Q: What does ML-DFT (r2SCAN) give for WCuAl glass (atomic ratio W:Cu:Al = 47:35:18) (remark: a learned potential made the glass)?
A: The formation energy is 0.26 eV/atom.

Q: What does ML-DFT (r2SCAN) give for FeCoBP glass (atomic ratio Fe:Co:B:P = 52:35:5:8) (remark: a learned potential made the glass)?
A: The formation energy is -0.01 eV/atom.

Q: What does ML-r2SCAN+rVV10 give for FeC glass (atomic ratio Fe:C = 64:36, mass density 2.380 g cm⁻³) (remark: a learned potential made the glass)?
A: The formation energy is 0.44 eV/atom.

Q: What does ML-r2SCAN+rVV10 give for Ta–Te–Al–O glass (18.82 at.% Ta, 10.62 at.% Te, 0.91 at.% Al and 69.65 at.% O) (remark: a learned potential made the glass)?
A: The formation energy is -2.42 eV/atom.

Q: What does ML-DFT (r2SCAN) give for CoFeP glass (atomic ratio Co:Fe:P = 53:29:18) (remark: a learned potential made the glass)?
A: The formation energy is -0.11 eV/atom.

Q: What does ML-r2SCAN+rVV10 give for Hf–Ba–O–N glass (29.6 at.% Hf, 13.9 at.% Ba, 23.2 at.% O and 33.3 at.% N) (remark: a learned potential made the glass)?
A: The formation energy is -2.34 eV/atom.

Q: What does ML-r2SCAN+rVV10 give for amorphous Ga oxynitride with 8% N (remark: a learned potential made the glass)?
A: The formation energy is -1.88 eV/atom.

Task: estimate the ML-r2SCAN+rVV10 result for amorphous Se43Si16Te41 (remark: a learned potential made the glass).
Answer: formation energy -0.12 eV/atom

Task: estimate the ML-r2SCAN+rVV10 result for SiSbSe glass (atomic ratio Si:Sb:Se = 12:8:80) (remark: a learned potential made the glass).
Answer: formation energy -0.13 eV/atom

Q: What does ML-r2SCAN+rVV10 give for Sn–Zn–Ga–O glass (20.3 at.% Sn, 15.6 at.% Zn, 3.1 at.% Ga and 60.9 at.% O) (remark: a learned potential made the glass)?
A: The formation energy is -1.72 eV/atom.

Task: estimate the ML-r2SCAN+rVV10 result for Si–Mg–O–N glass (22.8 at.% Si, 17.2 at.% Mg, 53.9 at.% O and 6 at.% N) (remark: a learned potential made the glass).
Answer: formation energy -2.77 eV/atom

Task: estimate the ML-r2SCAN+rVV10 result for Zn–Si–Al–Sn–O glass (20.2 at.% Zn, 10.3 at.% Si, 7 at.% Al, 3.7 at.% Sn and 58.8 at.% O) (remark: a learned potential made the glass).
Answer: formation energy -2.30 eV/atom

Q: What does ML-r2SCAN+rVV10 give for B–Sr–O glass (24.2 at.% B, 19.8 at.% Sr and 56 at.% O) (remark: a learned potential made the glass)?
A: The formation energy is -2.95 eV/atom.

Q: What does ML-r2SCAN+rVV10 give for WSiBC glass (atomic ratio W:Si:B:C = 26:31:14:29, mass density 1.775 g cm⁻³) (remark: a learned potential made the glass)?
A: The formation energy is 0.37 eV/atom.

Task: estimate the ML-r2SCAN+rVV10 result for Hf–Zr–Si–Al–O glass (19.7 at.% Hf, 5.1 at.% Zr, 5.1 at.% Si, 4.1 at.% Al and 66 at.% O) (remark: a learned potential made the glass).
Answer: formation energy -3.54 eV/atom

Q: What does ML-r2SCAN+rVV10 give for amorphous Zr57Y23Si20 oxide (remark: a learned potential made the glass)?
A: The formation energy is -3.57 eV/atom.

Task: estimate the ML-r2SCAN+rVV10 result for Zr–Hf–Sc–O–N glass (22.6 at.% Zr, 10.7 at.% Hf, 5 at.% Sc, 36.4 at.% O and 25.3 at.% N) (remark: a learned potential made the glass).
Answer: formation energy -2.84 eV/atom

Q: What does ML-r2SCAN+rVV10 give for Si–Zr–Ti–O glass (24.3 at.% Si, 7 at.% Zr, 2 at.% Ti and 66.7 at.% O) (remark: a learned potential made the glass)?
A: The formation energy is -3.11 eV/atom.

Task: estimate the ML-r2SCAN+rVV10 result for amorphous Te73B15Zr12 oxynitride with 9% N (remark: a learned potential made the glass).
Answer: formation energy -1.49 eV/atom

Q: What does ML-r2SCAN+rVV10 give for Na–O–N glass (68.3 at.% Na, 27 at.% O and 4.8 at.% N) (remark: a learned potential made the glass)?
A: The formation energy is -1.21 eV/atom.

Task: estimate the ML-r2SCAN+rVV10 result for MgNH glass (atomic ratio Mg:N:H = 86:9:5, mass density 2.191 g cm⁻³) (remark: a learned potential made the glass).
Answer: formation energy -0.03 eV/atom

Q: What does ML-r2SCAN+rVV10 give for amorphous Al49Lu32P19 oxide (remark: a learned potential made the glass)?
A: The formation energy is -3.27 eV/atom.

Q: What does ML-r2SCAN+rVV10 give for amorphous Si61B30Ca9 oxide (remark: a learned potential made the glass)?
A: The formation energy is -2.88 eV/atom.

Task: estimate the ML-r2SCAN+rVV10 result for amorphous Y39Al38Zr23 oxide (remark: a learned potential made the glass).
Answer: formation energy -3.59 eV/atom